Estimated by a model fitted to DFT

Calculations on the LiTaO3(10−10)–Zr(0001) interface with ML-estimated r²SCAN+rVV10 (remark: this method failed a lab check: a work of adhesion's change between two substrates) yield a separation work of 2.32 J/m2.
Calculations on P63/mmc Hf(10-10) on I4/mcm Pt3Ge(101) with ML-estimated r²SCAN+rVV10 yield an ideal work of separation (W_sep) of 5.02 J/m2.
Calculations on R-3c TeO3(01-12) on Fd-3m Y2Ti2O7(100) with ML-estimated r²SCAN+rVV10 yield an ideal work of separation (W_sep) of 2.25 J/m2.
Calculations on RbTbS2(10-14) [R-3m] on RbHoS2(10-14) [R-3m] with ML-estimated r²SCAN+rVV10 yield an ideal work of separation (W_sep) of 0.97 J/m2.
With ML-estimated r²SCAN+rVV10, we obtain for Co(100) [Fm-3m] on NaErS2(10-14) [R-3m] (remark: this method failed a lab check: work of separation) an ideal work of separation (W_sep) of 1.51 J/m2.
With ML-estimated r²SCAN+rVV10, we obtain for the BaSO4(100)–Sb(0001) interface (remark: this method failed a lab check: a work of adhesion's change between two substrates) a separation work of 0.28 J/m2.
With ML-estimated r²SCAN+rVV10, we obtain for TaB(010) [Cmcm] on GaN(110) [F-43m] (remark: this method failed a lab check: work of separation) an ideal work of separation (W_sep) of 4.11 J/m2.
With ML-estimated r²SCAN+rVV10, we obtain for I41/amd MoB(001) on P212121 BeO2H2(001) (remark: this method failed a lab check: work of separation) an ideal work of separation (W_sep) of 0.84 J/m2.
Calculations on VTc(110) [Pm-3m] on Zr3AlN(001) [Cmcm] with ML-estimated r²SCAN+rVV10 yield an ideal work of separation (W_sep) of 4.1 J/m2.
With ML-estimated r²SCAN+rVV10, we obtain for MoC(10-10) [P-6m2] on InAs(111)A [F-43m] (remark: this method failed a lab check: work of separation) an ideal work of separation (W_sep) of 1.62 J/m2.
Calculations on Ni3Se2(01-12) [R32] on ZnTe(100) [F-43m] with ML-estimated r²SCAN+rVV10 (remark: this method failed a lab check: work of separation) yield an ideal work of separation (W_sep) of 1.15 J/m2.
Calculations on TiSi(110) [Pnma] on SrO2(001) [I4/mmm] with ML-estimated r²SCAN+rVV10 (remark: this method failed a lab check: work of separation) yield an ideal work of separation (W_sep) of 3.63 J/m2.